Source of all values: a machine-learned model estimating the named method's output, not calculations or measurements. Some random noise has been added.

If you need the total association energy (energy released when the vacancy and all dopants come together, all species neutral) for a cluster of one Be and two S substituted next to a vacancy in Si (Fd-3m), ML-estimated HSE06 gives 7.1 eV.
The ML-estimated HSE06 result for the binding energy (separated minus paired, all defects neutral) of Ge (Fd-3m) with one C atom in an interstitial position sitting right next to La at a site normally held by Ge is 2.2 eV.
Method: ML-estimated HSE06; property: binding energy (separated minus paired, all defects neutral); structure: the nearest-neighbour pair of one Be atom in place of a host Si atom and the As_Si substitutional defect in silicon; value: 1.8 eV.
According to ML-estimated HSE06, the total neutral-cluster binding energy for a dopant-vacancy complex of composition Zn2C2V in silicon equals 4.42 eV.
The ML-estimated HSE06 result for the neutral-interstitial binding energy of a vacant site bordered by four In in substitutional positions in silicon after capturing interstitial W is 1.3 eV.
